Surrogate-model predictions

ML-HSE06 gives a Mg_Hf substitution beside Lu at a Hf site in monoclinic HfO2 (remark: shallow levels aren't counted) a ε(0/-1) − E_V of 0.94 eV.